# Estimates from a network trained on simulations

With ML-r2SCAN and r2SCAN+rVV10, we obtain for monoclinic LiFeBr4 (P21/c) an optical permittivity ε_opt of 3.87.

Calculations on monoclinic CaMgIrAl (C2/m) with ML-DFT (r2SCAN) yield an ω_p of 3.90 eV.

With ML-DFT (r2SCAN), we obtain for the (100) face of orthorhombic HfSn5O12 (Cmmm) a valence band maximum below the vacuum level of 7.67 eV.

Calculations on orthorhombic InS(010) grown on orthorhombic Sn2S3(001) with ML-r2SCAN+rVV10 (remark: this method failed a lab check) yield an ideal work of separation (W_sep) of 0.34 J/m².

Calculations on a-ZrO2 covered by largely disordered PtY with ML-DFT (r2SCAN) (remark: a learned potential made the glass) yield a work of separation with slabs frozen at the interface geometry of 4.14 J/m².

Calculations on monoclinic Cu5Au2Zn4 (C2/m) with ML-DFT (r2SCAN) yield an E_f of -0.10 eV/atom.

Calculations on Ir(111) on a Ga2O3(100) (β-gallia type) substrate with ML-r2SCAN+rVV10 with HSE06 band edges yield an n-type Schottky barrier of 0.96 eV.

Calculations on N_O in monoclinic indium tantalate (InTaO4) (P2/c) with ML-r2SCAN with HSE06 band edges (remark: further charges may be stable) yield a transition level ε(0/1-) measured from the VBM of 2.29 eV.

With an ML model of a learned potential, we obtain for amorphous As77Y15Al8 oxynitride with 8% N a mass density of 3.94 g/cm³.

With ML-r2SCAN+rVV10, we obtain for the (11-2) face of monoclinic SiSSe (P21/m) a surface energy of 0.19 J/m².

With ML-DFT (r2SCAN), we obtain for triclinic Ac3Ga5SnO14 (P-1) a κ_L (avg., isotopically pure, 300 K, r2SCAN-BTE) of 2.20 W/(m K).

Calculations on tetragonal NaZn2GaSe4 (I-42m) with ML-DFT (r2SCAN) yield an E_f of -0.89 eV/atom.

Calculations on rhombohedral Mo4O4(OH)2Se (R-3m) with ML-G0W0 with spin-orbit coupling yield an estimated VBM–CBM gap of 2.16 eV.

Calculations on V_Ge in orthorhombic ordered Ba0.5Ca1.5Ge (Pmc21) (growth conditions giving the lowest defect formation energy) with ML-r2SCAN with HSE06 band edges (remark: further charges may be stable) yield a defect formation energy at mid-gap of 0.38 eV.

With ML-HSE06 with spin–orbit coupling, we obtain for the interface of Si0.84375Ge0.15625 with In0.6875Ga0.3125As, coherently strained to (001)-oriented GaAs0.1875Sb0.8125 (remark: this method failed a lab check) a conduction band step from the first layer to the second layer of 0.05 eV.

Calculations on the interface of Al0.8125Ga0.1875As with Si0.1875Ge0.8125, coherently strained to (001)-oriented GaAs with ML-HSE06 with spin–orbit coupling (remark: this method failed a lab check) yield a valence band step from the second layer to the first layer of -0.95 eV.

With an ML model of a dielectric-dependent hybrid with spin–orbit coupling, we obtain for the interface of SrSnO3 with Ba0.5Sr0.5HfO3, coherently strained to (001)-oriented LaScO3 (remark: this method failed a lab check) a valence band step from the second layer to the first layer of -0.15 eV.

Calculations on the interface of β-AlGaO3 with β-Al0.75Ga1.25O3, coherently strained to (010)-oriented β-Al0.25In0.5Ga1.25O3 with an ML model of a dielectric-dependent hybrid with spin–orbit coupling (remark: this method failed a lab check) yield a valence band step from the second layer to the first layer of -0.03 eV.

Calculations on cubic GaHfOs2 (Fm-3m) with ML-DFT (r2SCAN) yield a modulus of elasticity in shear of 103 GPa.

With ML-r2SCAN+rVV10 with HSE06 band edges, we obtain for R-3c AlF3(10-14) on F-43m InAs(110), fit 3 a valence band step from the substrate to the film of -6.89 eV.

With ML-DFT (r2SCAN), we obtain for a pair of Os_Si and Si_Os antisite defects in tetragonal PuOs2Si2 (I4/mmm) (charge: 0) a ΔE for site exchange of a nearby atom pair of 3.33 eV.

With ML-HSE06 with spin–orbit coupling, we obtain for the interface of In0.3125Ga0.6875As0.3125Sb0.6875 with AlAs0.5Sb0.5, coherently strained to (001)-oriented GaAs (remark: this method failed a lab check) a conduction band step from the first layer to the second layer of 0.06 eV.

Calculations on Hf_Si in monoclinic silicon disulfide (SiS2) (P21/c) with ML-r2SCAN with HSE06 band edges (remark: further charges may be stable) yield a transition level ε(1+/0) measured from the VBM of 0.22 eV.

Calculations on amorphous Si51Y37Sc12 oxynitride with 5% N with ML-DFT (r2SCAN) (remark: a learned potential made the glass) yield an estimated E_g including tail states of 4.12 eV.